Read every value below as a machine-learned estimate of what the stated method would give, not as a calculation or measurement. Some random noise has been added.

For reference, the surrogate HSE binding energy of the complex (neutral defects, > 0 is attractive) for the complex formed by a bismuth-on-oxygen substitution and a vacancy on the oxygen sublattice in anatase TiO2 is 1.92 eV.
Checked the surrogate HSE pairing energy (neutral defects, energy cost of separating the pair) for the Fe_Si–Se_C center in zinc-blende SiC and got 3.3 eV.
The surrogate HSE number for the E_bind (isolated defects minus complex) for neutral defects of an O vacancy neighboring a substitutional As impurity at the O site in rhombohedral perovskite lanthanum aluminate is about 4.1 eV.
[surrogate HSE] The E_bind (isolated defects minus complex) for neutral defects for H on O's site next to interstitial Ta in bixbyite In2O3 (Ia-3) is 0.2 eV.
The surrogate HSE result for the binding energy of the complex for neutral pair from neutral constituents (positive = bound) of the Fe_i–Sc_i complex in C-type yttrium sesquioxide is 0.96 eV.
Next is the vacancy-lithium pair (Va$_\text{Cu}$–Li$_\text{i}$) in cuprite Cu$_{2}$O, where surrogate HSE puts the binding energy of the complex for neutral pair from neutral constituents (energy cost of separating the pair) at about 3.34 eV.
